{"compound": "Ni(111)/BaWO4(001) (scheelite structure)", "method": "ML-r2SCAN+rVV10 with HSE06 band edges", "electron barrier [eV]": 2.07}
{"compound": "Ba4Ca3ZnSe8", "space_group": "P2_1/m, #11", "system": "Ca on the Ba site (Ca_{Ba}), growth conditions giving the lowest defect formation energy", "method": "ML-r2SCAN+rVV10 with HSE06 band edges", "remark": "further charges may be stable", "formation energy with Fermi level in mid gap [eV]": 0.14}
{"compound": "amorphous Si8S92", "method": "ML-r2SCAN with HSE06's shift", "remark": "a learned potential made the glass; this method failed a lab check", "estimated Tauc gap [eV]": 2.55}
{"compound": "amorphous Si0.5Al0.5O1.5N0.167", "method": "ML-DFT (r2SCAN)", "remark": "a learned potential made the glass", "static dielectric constant": 6.37}